Predictions of a model fitted to DFT for real and hypothetical materials (not calculations):

formula	symmetry	system	method	result
Lu1 O4 Ta1	No. 13	at T = 300 K	ML-r²SCAN	lattice thermal conductivity κl in the absence of isotopic disorder 5.5 W m⁻¹ K⁻¹
Fe1 Mn1 O6 Se1	No. 15	at T = 300 K	ML-r2SCAN+U	lattice thermal conductivity κl in the absence of isotopic disorder 11.7 W m⁻¹ K⁻¹
Tl2Mn(SeO4)2·6H2O	P21/c	at 300 K	ML-r2SCAN+U	lattice thermal conductivity κl in the absence of isotopic disorder 0.66 W m⁻¹ K⁻¹
Cs2 Fr1 K3 S2 Te6 V2	No. 36	-	ML-r2SCAN+rVV10	average lattice thermal conductivity κL at 300 K without isotope scattering (Boltzmann transport equation, r2SCAN) 0.291 W m⁻¹ K⁻¹
Mg6 O8 Re1	No. 225	temperature: 300	ML-r²SCAN	average lattice thermal conductivity κL at 300 K without isotope scattering (Boltzmann transport equation, r2SCAN) 10.4 W m⁻¹ K⁻¹
C3 Ca2 O9 Sr1	No. 165	-	ML-r²SCAN	average lattice thermal conductivity κL at 300 K without isotope scattering (Boltzmann transport equation, r2SCAN) 1.42 W m⁻¹ K⁻¹
C14H10F3NO	No. 2	-	ML-r²SCAN	average lattice thermal conductivity κL at 300 K without isotope scattering (Boltzmann transport equation, r2SCAN) 1.49 W m⁻¹ K⁻¹
Ge1 S2	No. 186	-	ML-r2SCAN+rVV10	average lattice thermal conductivity κL at 300 K without isotope scattering (Boltzmann transport equation, r2SCAN) 9.8 W m⁻¹ K⁻¹
As1 Be2 Ge2 P3	No. 5	-	ML-r²SCAN	average lattice thermal conductivity κL at 300 K without isotope scattering (Boltzmann transport equation, r2SCAN) 57 W m⁻¹ K⁻¹
Ca1 O3 Zr1	No. 62	-	ML-r²SCAN	average lattice thermal conductivity κL at 300 K without isotope scattering (Boltzmann transport equation, r2SCAN) 4.5 W m⁻¹ K⁻¹
Cs1 Cu1 Te1	No. 194	temperature: 300	ML-r2SCAN+rVV10	average lattice thermal conductivity κL at 300 K without isotope scattering (Boltzmann transport equation, r2SCAN) 2.26 W m⁻¹ K⁻¹
Ca5 Mg1 O8	No. 2	at T = 300 K	ML-r2SCAN+U	lattice thermal conductivity κl in the absence of isotopic disorder 6.4 W m⁻¹ K⁻¹
Be1 La6 S12 Zn2	No. 4	temperature: 300	ML-r²SCAN	average lattice thermal conductivity κL at 300 K without isotope scattering (Boltzmann transport equation, r2SCAN) 1.19 W m⁻¹ K⁻¹
As1 Hf1 N1 Zn1	No. 59	-	ML-r²SCAN	average lattice thermal conductivity κL at 300 K without isotope scattering (Boltzmann transport equation, r2SCAN) 6.1 W m⁻¹ K⁻¹
Br4 Rb1	No. 12	-	ML-r2SCAN+rVV10	average lattice thermal conductivity κL at 300 K without isotope scattering (Boltzmann transport equation, r2SCAN) 0.39 W m⁻¹ K⁻¹
Al1 Ga1 Se3	No. 36	at T = 300 K	ML-r2SCAN+rVV10	lattice thermal conductivity κl in the absence of isotopic disorder 5.7 W m⁻¹ K⁻¹